# A fitted model's guesses for real and hypothetical materials

ML-r2SCAN run on niobium iridium germanide NbIrGe (space group F-43m) finished: electron effective mass = 0.26 electron masses
ML-r²SCAN+U run on AlVSe2O8 (space group Pc) finished: electron effective mass = 7 electron masses
ML-r²SCAN+rVV10 run on CdInCrS4 (space group Imma) finished: electron effective mass = 0.8 electron masses
ML-r2SCAN run on lanthanum gadolinium molybdenum oxide LaGd7Mo12O48 (space group Cm) finished: electron effective mass = 5 electron masses
ML-r2SCAN run on YBiTeO6 (space group P-31c) finished: electron effective mass = 0.6 electron masses
ML-r2SCAN run on aluminum iron fluoride AlFe2F11 (space group Ibam) finished: electron effective mass = 4 electron masses
ML-r²SCAN+U run on Sr8O13F3 (space group Pm) finished: electron effective mass = 5 electron masses
ML-r²SCAN+rVV10 run on Ga4Te3Se (space group P63/mmc) finished: electron effective mass = 0.3 electron masses